Properties predicted by machine learning for real and hypothetical materials (not simulated directly).

Calculations on the lithium vanadium telluride Li3VTe4 (P-43m, no. 215) with ML-DD-r²SCANH with spin-orbit coupling yield an estimated band gap of 2.15 eV.

With ML-HSE06, we obtain for the lanthanum bismuth iodide LaBiI6 (Amm2, no. 38) an estimated band gap of 2.58 eV.

With ML-DD-RSH-CAM, we obtain for a missing O atom (VO) in Ca4Al2Si2O11 (C2, no. 5) (remark: further charges may be stable) a transition level ε(1+/0) measured from the VBM of 5.55 eV.

With ML-r2SCAN, we obtain for O in Pt at 550 K a Gibbs free energy of grain boundary segregation of -0.53 eV.

With ML-r²SCAN with HSE06 band edges, we obtain for Cl on the S site (ClS) in yttrium mercury indium sulfide YHgInS4 (Imma, no. 74) (remark: further charges may be stable) a transition level ε(1+/0) measured from the VBM of 1.40 eV.

With ML-r²SCAN on a learned potential's paths, we obtain for migration of the vanadium vacancy in MoV7 intermetallic (P-6m2, no. 187) (path: the easiest) a barrier height for migration of 0.63 eV.

Calculations on CaSO4(001) deposited on cubic La2O3(110) with ML-r²SCAN+rVV10 (remark: this method failed a lab check) yield a work of separation W_sep of 0.84 J/m².

Calculations on amorphous As30Si17Se53 with ML-r²SCAN+D3 (remark: a learned potential made the glass) yield a formation energy per atom of -0.18 eV atom⁻¹.